Approximate values: calculated results with some random noise added.

We report the approximate HSE06 Eb (positive means attraction) for Al_Si^- + V_O^+ -> (Al_Si–V_O)^0 for Al incorporated on the Si sublattice complexed with an O vacancy in HfSiO4 (I41/amd) as about 0.9 eV.
The approximate r2SCAN number for the lowest calculated energy vs. the NN pair (charge -2, separation 3.87 Å) of Al incorporated on the Ti sublattice complexed with N incorporated on the O sublattice in anatase (TiO2) is -0.2 eV.
The table lists the approximate HSE06 (+/0) CTL above the VBM for Sn incorporated on the Ga sublattice complexed with a Zn-on-Ga antisite defect in InGaZnO4 (indium gallium zinc oxide) (P2/m, ordered alloy structure) as about 0.11 eV.
In approximate HSE06, the metastable (5+/4+) CTL above the VBM associated with N incorporated on the O sublattice in polar orthorhombic HfO2 (Pca21) (remark: the host may rearrange around N_O(+5); N_O(+5) may not be converged) is about 1.2 eV.
Turning to Ga migration by the vacancy mechanism in In2O3 (Ia-3, bixbyite, on In's site, paired with a vacancy of In, charge -3), the approximate r2SCAN highest transition state energy for dopant hopping amounts to 1.9 eV.
Within approximate r2SCAN, the 3D migration barrier for interstitial Co diffusion in garnet Y3Al5O12 (Ia-3d, q=+3, unpaired electrons: 4) comes to about 0.77 eV.
